# Values estimated by a neural network (not simulated directly)

We ran ML-r²SCAN+U on MoOI2 (C2/m, no. 12) and found that its luminous transmittance of a 10 nm thick film is 62 %.
When La8Si3Te4Se (R-3m, no. 166) is calculated with ML-r²SCAN+rVV10, the luminous transmittance of a 10 nm thick film is 51 %.
We ran ML-r²SCAN on Rh5Hg6Mg (Immm, no. 71) and found that its luminous transmittance of a 10 nm thick film is 29 %.
We ran ML-r²SCAN on Zr3Ti3SiAgSe (Cmmm, no. 65) and found that its luminous transmittance of a 10 nm thick film is 24 %.
We ran ML-r²SCAN on CaNa2SbS4 (I-4m2) and found that its luminous transmittance of a 10 nm thick film is 79 %.
When Cu6Ca2Si3 (P-62m, no. 189) is calculated with ML-r²SCAN, the luminous transmittance of a 10 nm thick film is 34 %.
We ran ML-r²SCAN on Pb6NiAlSr2Ba (R-3, no. 148) and found that its luminous transmittance of a 10 nm thick film is 27 %.
We ran ML-r²SCAN on NiZn9Al5Hf2 (Pmmn, no. 59) and found that its luminous transmittance of a 10 nm thick film is 14 %.
We ran ML-r²SCAN on Zn18Sc3Hf10Y5 (C2/m, no. 12) and found that its luminous transmittance of a 10 nm thick film is 21 %.
When Mn4Ir2PtGa (Imm2) is calculated with ML-r²SCAN, the luminous transmittance of a 10 nm thick film is 17 %.
When Sr2BaGeO (P1, no. 1) is calculated with ML-r²SCAN+rVV10, the luminous transmittance of a 10 nm thick film is 42 %.
When InAu3Ag2 (Cmmm, no. 65) is calculated with ML-r²SCAN, the luminous transmittance of a 10 nm thick film is 38 %.
When BiGa2Y5 (I4/mcm, no. 140) is calculated with ML-r²SCAN, the luminous transmittance of a 10 nm thick film is 37 %.
We ran ML-r²SCAN on NiLi2Si2 (P-3m1, no. 164) and found that its luminous transmittance of a 10 nm thick film is 39 %.
When InFePt2 (P4/mmm, no. 123) is calculated with ML-r²SCAN, the luminous transmittance of a 10 nm thick film is 20 %.
When CaCoNi2Ga4 (R-3m) is calculated with ML-r²SCAN, the luminous transmittance of a 10 nm thick film is 34 %.